These calculated values have been blurred a little, so none is exact

approximate HSE06 run on tetragonal SnO, oxygen divacancy (V_O–V_O) finished: transition level ε(0/+2) measured from the VBM = -0.16 eV
approximate HSE06 run on β-Ga2O3 (space group C2/m), Si on Ga's site next to Zn on Ga's site finished: binding energy Eb (energy released on pairing) for Fermi energy at the conduction band edge = 0.2 eV
approximate HSE06 run on monoclinic HfO2 (space group P21/c), Nb on Hf's site next to Si on Hf's site finished: transition level ε(+1/+2) measured from the VBM = 0.42 eV
approximate HSE06 run on θ-Al2O3 (space group C2/m), Si on Al's site next to a vacancy of O finished: transition level ε(-1/0) measured from the VBM = 6.09 eV
approximate HSE06 run on InGaZnO4 (space group P2/m), complex of N at the O position and Al at the Ga position (N_O–Al_Ga), an ordered alloy finished: binding energy Eb (energy released on pairing) for neutral defects = 0.03 eV
approximate HSE06 run on cubic BAs (space group F-43m), complex of Si at the As position and Si at the As position (Si_As–Si_As) finished: binding energy Eb (energy released on pairing) for Fermi energy at mid-gap = -0.51 eV
approximate HSE06 run on C (space group Fd-3m), Ge on C's site next to Sn on C's site (remark: Ge_C–Sn_C(+2) may not be converged; Ge_C–Sn_C(+1) may not be converged) finished: transition level ε(+1/+2) measured from the VBM = -0.06 eV
approximate HSE06 run on cassiterite (SnO2), complex of a vacancy on the Sn sublattice and Sb at the Sn position (V_Sn–Sb_Sn) (remark: the host may rearrange around Sb_Sn–v_Sn(0); Sb_Sn–v_Sn can rearrange into a lower defect) finished: transition level ε(-2/0) measured down from the CBM = 1.09 eV
approximate HSE06 run on beta-SiC, complex of B at the Si position and B at the Si position (B_Si–B_Si) finished: transition level ε(-1/0) measured from the VBM = 0.99 eV
approximate HSE06 run on hexagonal La2O3, complex of a vacancy on the La sublattice and Sr at the La position (V_La–Sr_La) finished: binding energy Eb (energy released on pairing) for Sr_La^{-1} + V_La^{-3} → (Sr_La–V_La)^{-4} = -0.23 eV
approximate HSE06 run on zinc-blende CdTe (space group F-43m), complex of a vacancy on the Te sublattice and Ag at the Cd position (V_Te–Ag_Cd) finished: transition level ε(-1/+1) measured from the VBM = 1.08 eV
approximate HSE06 run on 2H-AlN, complex of an interstitial H atom and a vacancy on the Al sublattice (H_i–V_Al) finished: transition level ε(-2/-1) measured down from the CBM = 3.03 eV